ML estimates (not first-principles results)

| Formula | Symmetry | Method | Effective mass of electrons [m_0] |
|---|---|---|---|
| BaSrBiN | Cmcm | ML-r2SCAN+rVV10 | 0.276 |
| ordered Ge0.75Si0.25Te | I23 | ML-r2SCAN+rVV10 | 0.28 |
| K2InGaSn4 | P21 | ML-r2SCAN+rVV10 | 0.244 |
| K8Rb14Ga7Br42Cl | Fm-3m | ML-r2SCAN+rVV10 | 0.49 |
| Ba5SrO6 | C2/m | ML-r2SCAN | 0.53 |
| C2Bi2O7 | P-1 | ML-r2SCAN+rVV10 | 1.29 |
| Tb2Hg7Bi7Cl7O17 | P1 | ML-r2SCAN | 0.72 |
| Hg4OF6 | P63mc | ML-r2SCAN | 0.265 |
| Rb4IClF2 | P21 | ML-r2SCAN+rVV10 | 0.45 |
| Sr6MnO6 | R-3 | ML-r2SCAN | 0.80 |
| CuGa5Se4 | I-4 | ML-r2SCAN+rVV10 | 0.113 |
| CaBiO(BO3) | R3m | ML-r2SCAN | 0.73 |